Approximate values from a learned model for possibly hypothetical materials.

ML-r²SCAN predicts that a-Co$_{74}$Pd$_{16}$Nb$_{10}$ (remark: a learned potential made the glass) has a mass density of 9.38 g/cc. ML-r²SCAN, quasi-harmonic to first order predicts that cubic Laves phase Pt$_{2}$Pr has an average linear CTE at 300 K (r2SCAN) of 10.1 ppm/°C. ML-r²SCAN gives a Co$_{3}$Pt/a-SiO$_{2}$ gate stack (remark: a learned potential made the glass; this method failed a lab check) an effective work function of 4.50 eV. ML-r²SCAN predicts that the Na-Ni-Sn compound Na$_{2}$Ni$_{3}$Sn (space group R-3m, No. 166) has a compression modulus of 81 GPa. ML-r²SCAN gives amorphous Si36Ta35Al29 oxide (remark: a learned potential made the glass) a predicted electronic band gap taking tail states into account of 3.76 eV. ML-HSE06 with spin–orbit coupling predicts that the interface of In$_{0.75}$Al$_{0.25}$As with CdS$_{0.5625}$Se$_{0.4375}$ grown on ZnTe(001) (remark: this method failed a lab check) has a barrier height for holes going from the first layer to the second layer of 0.93 eV. ML-r²SCAN predicts that potassium copper tin telluride (KCuSnTe$_{2}$) (space group Pnma, No. 62) has a G-modulus of 13.9 GPa. ML-r²SCAN+rVV10 predicts that MnTeS$_{2}$ (space group P2/m, No. 10) has a bare plasma frequency ω$_{pl}$ of 3.58 eV. ML-r²SCAN predicts that the (010) face of SrBeCuNaS$_{4}$ (space group Pc, No. 7) has a surface energy of 0.38 J/m2. ML-r²SCAN with HSE06 band edges gives Sn on the Ga site ($\mathrm{Sn_{Ga}}$) in gallium aluminum arsenide (GaAlAs$_{2}$) (space group I-42d, No. 122) (remark: further charges may be stable) a (−1/0) charge transition level above the VBM of 1.95 eV. ML-HSE06 gives the (100) face of Ti$_{2}$Ba$_{3}$O$_{5}$F$_{4}$ (space group I4/mmm, No. 139) (from the bulk band edges) an ionization potential of 5.59 eV. ML-r²SCAN gives SrCu2GeS4 (space group I-42m) a r2SCAN electronic dielectric constant of 6.82.